ML estimates for known or invented materials (not simulated directly).

We ran ML-r2SCAN with HSE06's shift on amorphous InGeSbSe (atomic ratio In:Ge:Sb:Se = 13:31:16:40) (remark: a learned potential made the glass; this method failed a lab check) and found that its predicted Tauc gap is 0.46 eV.
When amorphous Si78Y12B10 oxide is calculated with ML-r2SCAN with HSE06's shift (remark: a learned potential made the glass; this method failed a lab check), the predicted Tauc gap is 6.82 eV.
When amorphous Si58Na28B14 oxide is calculated with ML-r2SCAN with HSE06's shift (remark: a learned potential made the glass; this method failed a lab check), the predicted Tauc gap is 6.31 eV.
We ran ML-r2SCAN with HSE06's shift on amorphous As₃Te₇ (remark: a learned potential made the glass; this method failed a lab check) and found that its predicted Tauc gap is 0.64 eV.